In Ge0.9Ag0.1 the ML-estimated elastic constant C11 is 101 GPa at room temperature.
In GeAu$_2$ (P6$_3$/mmc) the ML-estimated elastic constant C11 is 156 GPa at room temperature.
In VNCu$_2$ (Fm$\bar{3}$m) the ML-estimated elastic constant C11 is 278 GPa at room temperature.
In NiRuTi the ML-estimated elastic constant C11 is 401 GPa at room temperature.